ML estimates for possibly hypothetical materials (not simulated directly).

[ML-r²SCAN] NaBa2BrO6 (Fm-3m), (111) surface: E_vac − E_VBM = 3.76 eV
[ML-RPBE] mercury selenide (100) (No. 136): RPBE-calculated oxygen adsorption energy ΔE_O* = 2.50 eV